Surrogate-model predictions

| Compound | Functional | Remark | Ideal work of separation [J/m^2] |
|---|---|---|---|
| barium(110) on top of Hf-terminated strontium hafnate (101) (orthorhombic perovskite structure) | estimated r²SCAN+rVV10 | this method failed a lab check: a work of adhesion's change between two substrates | 1.4 |
| Nb2AlC(0001) on Rb2PtC2(10-10) | estimated r²SCAN+rVV10 | this method failed a lab check: work of separation | 0.5 |
| rhodium silicide (110) on ditantalum silicide (211) | estimated r²SCAN+rVV10 | - | 3.5 |
| indium monotelluride (100) on palladium sulfide (110) | estimated r²SCAN+rVV10 | this method failed a lab check: work of separation | 0.8 |
| tin telluride (110) on SiGe(110) | estimated r²SCAN+rVV10 | - | 1 |
| dimolybdenum carbide (101) on chromium(110) | estimated r²SCAN+rVV10 | - | 4.2 |
| sodium bifluoride (11-20) on tungsten diselenide (0001) | estimated r²SCAN+rVV10 | - | 0.3 |
| yttrium(0001) on top of YLF(112) (scheelite structure) | estimated r²SCAN+rVV10 | this method failed a lab check: a work of adhesion's change between two substrates | 0.9 |